Estimates from a network trained on simulations for real and hypothetical materials

ML-r2SCAN+rVV10 gives intermetallic La$_{6}$Ir$_{3}$Sn (P2$_{1}$/m, monoclinic) a ΔE$_{f}$ of -0.75 eV/atom.

ML-HSE06, on the structure from r2SCAN+U predicts that Na$_{5}$FeBi$_{6}$Sb$_{12}$O$_{26}$ (P$\bar{1}$, triclinic) has an optical permittivity ε$_{opt}$ of 4.98.

ML-r2SCAN with HSE06 band edges predicts that Cl substituting for O in lanthanum vanadium oxide (LaVO$_{4}$) (I4$_{1}$/amd, tetragonal) (remark: further charges may be stable) has a (0/-) thermodynamic transition level above the valence band edge of 4.47 eV.

ML-DFT (r2SCAN) gives VNi$_{3}$ on a CdZnTe$_{2}$(001) substrate an interfacial energy of 1.18 J m⁻².

ML-hybrid DFT (HSE06) gives CsMnO4 (Pnma) an estimated energy gap of 3.68 eV.

ML-DFT (r2SCAN) gives a neutral Si vacancy in Cd2SiO4 (Pnma) (Si-rich) a formation enthalpy of 13.04 eV.

ML-hybrid DFT (HSE06) gives francium rubidium lead silicide (Fr$_{3}$RbPb$_{2}$Si$_{2}$) (I$\bar{4}$c2, tetragonal) an estimated energy gap of 1.12 eV.

ML-DFT (r2SCAN) gives TiS on 6H-SiC(0001) an interfacial energy of 1.65 J m⁻².

ML-DFT (r2SCAN) predicts that the (112) intermetallic FePt$_{4}$Ag surface (P4/mmm, tetragonal) has a vacuum work function of 5.17 eV.

ML-r2SCAN+rVV10 gives a neutral Zn vacancy in Zn4BeS5 (I-4) (Zn-rich) a formation enthalpy of 4.58 eV.

ML-r2SCAN and PBEsol predicts that H$_{23}$C$_{25}$SN$_{3}$O$_{9}$ (P$\bar{1}$, triclinic) has an optical permittivity ε$_{opt}$ of 3.31.

ML-DFT (r2SCAN) predicts that yttrium silver germanide (Y$_{6}$Ag$_{5}$Ge) (Cmmm, orthorhombic) has an estimated energy gap of 0.00 eV.

ML-hybrid DFT (HSE06) gives calcium lead oxide (Ca$_{2}$PbO$_{3}$) (P$\bar{3}$m1, trigonal) an optical permittivity ε$_{opt}$ of 4.77.

ML-DFT (r2SCAN) gives La3Pd2Sn7 (Cmmm) a ħω_p of 3.45 eV.

ML-DFT (r2SCAN) predicts that AgZn7Ga4 (P-3m1) has a shear elastic modulus of 19.1 GPa.

ML-DFT (r2SCAN) predicts that intermetallic VRuRhNi (Pm, monoclinic) has an estimated energy gap of 0.00 eV.

ML-DFT (r2SCAN) predicts that hafnium ruthenium gallium boride (Hf$_{2}$Ru$_{5}$GaB$_{2}$) (Pca2$_{1}$, orthorhombic) has a ΔE$_{f}$ of -0.66 eV/atom.

ML-DFT (r2SCAN) predicts that the (001) surface of Ca4Cd3Pt (C2/c) has a specific surface energy of 0.64 J m⁻².

ML-DFT (r2SCAN) gives a dilute solid solution of zirconium in fcc Rh a solution energy E$_{sol}$ (elemental solute reference) of -2.34 eV.

ML-r2SCAN+rVV10 with HSE06 band edges gives the NiS(02$\bar{2}$1)/Sr$_{2}$TiO$_{4}$(001) interface (remark: this method failed a lab check) an n-type Schottky barrier of 1.63 eV.

ML-DFT (r2SCAN) gives a neutral missing N atom in Sr(NH$_{2}$)$_{2}$ (P2$_{1}$/c, monoclinic) (N-rich conditions) a formation enthalpy of 1.55 eV.

ML-r2SCAN+rVV10 with HSE06 band edges gives Fm-3m ZrO2(110) on I4/mmm Bi2O2Se(103) a VBM of ZrO$_{2}$ relative to Bi$_{2}$O$_{2}$Se of -1.79 eV.

an ML model of the study of adsorption in HSE06+D4 (starting from r2SCAN+rVV10's structures) gives a (001)-oriented surface of potassium indium telluride (K$_{3}$In$_{2}$Te$_{4}$) (P$\bar{1}$, triclinic) a CO adsorption energy (HSE06+D4) of -0.16 eV.

ML-r2SCAN+rVV10 gives yttrium cadmium telluride (Y$_{2}$CdTe$_{4}$) (P$\bar{4}$m2, tetragonal) a ΔE$_{f}$ of -1.28 eV/atom.

ML-r2SCAN with hybrid band edges predicts that amorphous Zn$_{0.6}$Hf$_{0.4}$O$_{1.4}$ on GaAs (remark: a learned potential made the glass; this method failed a lab check) has a conduction band discontinuity (barrier for electrons) of 0.80 eV.

ML-hybrid DFT (HSE06) predicts that KSmP$_{2}$S$_{7}$ (P2$_{1}$/c, monoclinic) has an optical permittivity ε$_{opt}$ of 4.40.

ML-hybrid DFT (HSE06) gives BaLi$_{5}$NbPbO$_{8}$ (Cmmm, orthorhombic) a ΔE$_{f}$ of -2.12 eV/atom.

ML-r2SCAN+rVV10 gives La2O3 (Pbcn) an effective mass of holes of 3.4 m_e.

ML-r2SCAN with HSE06 band edges predicts that a native Ba interstitial in barium strontium magnesium germanide (Ba$_{3}$Sr$_{2}$Mg$_{3}$Ge$_{4}$) (P$\bar{1}$, triclinic) (in the growth limit that most favours this defect) (remark: further charges may be stable) has a defect formation energy with E$_{F}$ halfway between the VBM and CBM of 2.44 eV.

ML-r2SCAN, quasi-harmonic to first order predicts that intermetallic Ba$_{18}$Y$_{2}$Pt$_{3}$Rh (R$\bar{3}$m, rhombohedral) has a mean linear thermal expansion coefficient at room temperature from r2SCAN of 16.6 ppm/°C.

ML-hybrid DFT (HSE06) gives Sr$_{4}$AcTa$_{3}$TiO$_{15}$ (P3, trigonal) an optical permittivity ε$_{opt}$ of 4.10.

ML-r2SCAN+rVV10 gives amorphous Si74Sc14Zr12 oxide (remark: a learned potential made the glass) a modulus of elasticity of 70 GPa.